Surrogate-model predictions

Compound  Theory  Remark  W_sep [J/m2]
SnO(001) (P4/nmm)/ZnGeN₂(010) (Pna2₁) junction  surrogate r2SCAN+rVV10  -  0.9
Os(0001) (P6₃/mmc)/Cr₂O₃(0001) (R3̄c) junction  surrogate r2SCAN+rVV10  this method failed a lab check: work of separation  2.9
PdAs₂(111) (Pa3̄)/GeSb₂Te₄(0001) (R3̄m) junction  surrogate r2SCAN+rVV10  this method failed a lab check: work of separation  0.9
Sr(101̄0) (P6₃/mmc)/MoC(112̄0) (P6̄m2) junction  surrogate r2SCAN+rVV10  -  2.1
Pm-3m ThRh3(111) on P-3m1 CaMg2As2(0001)  surrogate r2SCAN+rVV10  this method failed a lab check: work of separation  1.8
La(111) coating on NbSi₂(0001)  surrogate r2SCAN+rVV10  this method has passed no lab check, and failed one on pairs that react  2.9
BaAgP(112̄0) (P6₃/mmc)/InAs(111)A (F4̄3m) junction  surrogate r2SCAN+rVV10  -  1
MoO₂(101) (P4₂/mnm)/BaMg₂Sb₂(0001) (P3̄m1) junction  surrogate r2SCAN+rVV10  this method failed a lab check: work of separation  1.4
W₂B(001) (I4/mcm)/Mo(111) (Im3̄m) junction  surrogate r2SCAN+rVV10  -  5.5
NbC(100) (Fm3̄m)/KBr(100) (Fm3̄m) junction  surrogate r2SCAN+rVV10  this method failed a lab check: work of separation  0.4
Fm-3m Co(100) on Fm-3m Ac(110)  surrogate r2SCAN+rVV10  -  2.5
ScNi₂(100) (Fd3̄m)/In(101) (I4/mmm) junction  surrogate r2SCAN+rVV10  -  2.7
Im-3m W(110) on Fm-3m Na2Te(110)  surrogate r2SCAN+rVV10  this method failed a lab check: work of separation  1.1
P-3m1 SiTe2(0001) on I4/mmm MoSi2(101)  surrogate r2SCAN+rVV10  -  1.1
Al(100) (Fm3̄m)/RbTbSe₂(0001) (R3̄m) junction  surrogate r2SCAN+rVV10  this method failed a lab check: work of separation  0.3
Sb(0001) on InTaO4(010) (wolframite structure)  surrogate r2SCAN+rVV10  this method failed a lab check: a work of adhesion's change between two substrates  0.5
VB(010) (Cmcm)/Nd₂O₂Te(103) (I4/mmm) junction  surrogate r2SCAN+rVV10  this method failed a lab check: work of separation  2
LaYO₃(100) (Pnma)/RhF₃(101̄4) (R3̄c) junction  surrogate r2SCAN+rVV10  -  2.8
Ge₄As₂Te₇(0001) (R3̄m)/XeF₂(101) (I4/mmm) junction  surrogate r2SCAN+rVV10  -  0.2
Ti(101̄0) (P6₃/mmc)/MoSe₂(0001) (P6₃/mmc) junction  surrogate r2SCAN+rVV10  this method failed a lab check: work of separation  1.8
CdGeAs₂(100) (I4̄2d)/AgIn₅Se₈(001) (P4̄2m) junction  surrogate r2SCAN+rVV10  -  0.4
TiH₂(101) (I4/mmm)/Pd₃Sn(111) (Pm3̄m) junction  surrogate r2SCAN+rVV10  -  2.3
PtSi(011) (Pnma)/Zr₃AlN(001) (Cmcm) junction  surrogate r2SCAN+rVV10  -  3.4
Sb(0001) coating on CaZrO₃(001)  surrogate r2SCAN+rVV10  this method failed a lab check: a work of adhesion's change between two substrates  0.4
SrPd₂(111) (Fd3̄m)/Ta₄AlC₃(0001) (P6₃/mmc) junction  surrogate r2SCAN+rVV10  -  2.6
Pt₅Se₄(001) (P2₁/c)/YPt₂(111) (Fd3̄m) junction  surrogate r2SCAN+rVV10  -  2.8
Pa-3 PtP2(110) on Pnma LaRhO3(100)  surrogate r2SCAN+rVV10  -  2.5
Li(111) (Im3̄m)/Mo₂N(001) (I4₁/amd) junction  surrogate r2SCAN+rVV10  -  2.1
Zr₃Te(100) (I4̄)/BaMoO₃(100) (Pm3̄m) junction  surrogate r2SCAN+rVV10  -  3
Ta₅N₆(0001) (P6₃/mcm)/Bi₂Te₃(0001) (R3̄m) junction  surrogate r2SCAN+rVV10  this method failed a lab check: work of separation  1.7
MnSb(101̄1) (P6₃/mmc)/Sr₂PdO₃(001) (Immm) junction  surrogate r2SCAN+rVV10  this method failed a lab check: work of separation  1
Ta₂AlC(0001) (P6₃/mmc)/InSb(110) (F4̄3m) junction  surrogate r2SCAN+rVV10  this method failed a lab check: work of separation  2.4